Estimates, from a fitted model

For each compound: ML-estimated index n; ML-estimated mean atomic volume [Å³ per atom]; ML-estimated static dielectric constant; ML-estimated total thermal conductivity [W/(m K)]
Na(NH3)I, 1.67 17.73 5.4 1.27
CuGa0.94In0.06Se2, 2.94 22.0 11 4.26
Tm6Mg2Ti2Ru2O19, 2.25 11.43 24 1.82
H8RuN2F6, 1.52 8.62 4.8 1.98
KHg2IO2, 2.13 23.8 9 0.72
Bi3MoO8 [P21/c, No. 14], 2.47 14.54 42 1.34
Al0.4Ga0.6As, 3.21 22.6 12 13.1